Neural-network predictions for known or invented materials (not first-principles results)

ML-DFT-r2SCAN run on TaMn8Mo3 (space group P3m1, #156) finished: average interband dielectric loss factor ε″ over the 800–2500 nm band = 50.9
ML-r2SCAN shifted to the HSE06 gap run on YAlGe2O7 (space group P21/c, #14) finished: direct absorption onset at α = 10 μm⁻¹ = 6.56 eV